Formula  Symmetry  System  Method  Remark  Result
Ca8Li2O9  R-3m  (01-18) face, from the bulk band edges  ML-HSE  -  ionization potential (IP) 4.93 eV
Mo5TaCdY9O32  P2  -  ML-r²SCAN  -  hole mass 6.7 m_0
ScTaOs2  Fm-3m  -  ML-r²SCAN+rVV10  -  estimated energy gap 0.00 eV
amorphous silicon lutetium aluminum oxynitride (Si0.5Lu0.26Al0.24O1.295N0.304)  -  -  ML-r²SCAN+rVV10  a learned potential made the glass  gravimetric density 4.56 g/cm³
PbCa2SiO4I2  Fdd2  -  ML-r²SCAN+rVV10  -  me* 1.16 m_0
Ti3N  R-3c  (01-12) face  ML-r²SCAN  -  E_surf 2.35 J m-2
Na6O9S2  Fm-3m  at 300 K  ML-r²SCAN  -  lattice thermal conductivity κ_pure of isotopically pure material 1.94 W m-1 K-1
Zn8AsN3F4  Pmn21  -  ML-r²SCAN, quasi-harmonic to first order  -  αV/3 at 300 K (r2SCAN) 10.3 ppm/°C
hexagonal AuSn(0001) on cubic cadmium telluride (110)  -  -  ML-r²SCAN+rVV10 with HSE06 band edges  this method failed a lab check  electron Schottky barrier 0.46 eV
Lu6Al2GaCo6  P21/m  (100) surface  ML-r²SCAN  -  E_surf 1.39 J m-2
Sr2Ge2Si  Cmcm  -  ML-r²SCAN  -  B0 47.6 GPa
Pnma Ni2Si(001) on R-3m RbLaSe2(10-14)  -  -  ML-r²SCAN+rVV10 with HSE06 band edges  this method failed a lab check  electron Schottky barrier 1.01 eV
Bi2PbCa5  Cmcm  -  ML-r²SCAN  -  B0 33.3 GPa
Ca12SiC23  Pm  -  ML-r²SCAN  -  estimated energy gap 0.94 eV
film of rhodium(001) on Ca-terminated orthorhombic perovskite-type calcium titanate (010)  -  -  ML-r²SCAN+rVV10  this method failed a lab check  W_sep 1.36 J m-2
TcAg2Ge  P42/mmc  (211) face  ML-GGA-PBEsol  -  work function Φ 4.48 eV